Estimates from a network trained on simulations for possibly hypothetical materials:

When Ca and Si on each other's sites in SiCa6Pt in C2/c (charge: 0) is calculated with ML-r2SCAN, the formation energy of a pair of neighbouring anti-site defects is 2.50 eV. When Cl on O's site in CaGe3O4 in P-62c (in the growth that favours it most) is calculated with ML-r2SCAN with HSE06 band edges (remark: further charges may be stable), the formation energy (EF = Eg/2) is 2.12 eV. When the (102) surface of CaY3Al2Ga10Au2 in P4/mmm is calculated with ML-r2SCAN, the vacuum work function is 3.89 eV. When monoclinic CsAgHfTe3 in P21/m, #11 is calculated with ML-r2SCAN, the r2SCAN-calculated ε_inf is 8.1. We ran ML-r2SCAN on Ba2Th3Bi6Te4 in Cmmm and found that its ħω_p is 3.61 eV. When an erbium monosulfide contact to indium phosphide (110) is calculated with ML-r2SCAN, the specific interface energy γi is 0.24 J m⁻². When trigonal CaMnCuSiGe3 in P-3m1, #164 is calculated with ML-r2SCAN, the rigidity modulus is 40.3 GPa. We ran ML-r2SCAN with HSE06 band edges on a cobalt contact to O-terminated diamond(111) (remark: this method failed a lab check) and found that its n-type Schottky barrier is 3.83 eV. When a calcium self-interstitial in monoclinic Ca2TiO4 in P21/c, #14 (growth conditions most conducive to defect formation) is calculated with ML-r2SCAN with HSE06 band edges (remark: further charges may be stable), the formation energy (EF = Eg/2) is 0.38 eV. When tetragonal CaZnSe2 in P-4m2, #115 is calculated with ML-r2SCAN, the rigidity modulus is 9.4 GPa. When Sn in dilute solid solution in hexagonal C (carbon) in P63/mmc, #194 is calculated with ML-r2SCAN+rVV10, the enthalpy of dissolution of the solute from its elemental form is 7.28 eV. When orthorhombic RbSn3P3 in Pmc21, #26 is calculated with ML-r2SCAN, quasi-harmonic to first order, the αV/3 at 300 K (r2SCAN) is 14.5 ppm/°C. When rhombohedral Tm3C2Al2 (0001) in R-3m, #166 is calculated with ML-r2SCAN, the vacuum work function is 4.00 eV. When a-Ta19Mg52Se29 is calculated with ML-r2SCAN with HSE06's shift (remark: a learned potential made the glass; this method failed a lab check), the estimated optical band gap Eg from the Tauc plot is 2.31 eV. We ran ML-r2SCAN on Ni66Ir9P16Ta9 metallic glass (remark: a learned potential made the glass; the modulus is about 15% above a fully relaxed glass's) and found that its Young's modulus of elasticity is 133 GPa. We ran ML-HSE06 on nitrogen replacing oxygen in tetragonal LaCuOSe (lanthanum copper oxyselenide) in P4/nmm, #129 (remark: further charges may be stable) and found that its trap level Et − Ev (0/-) is 0.01 eV.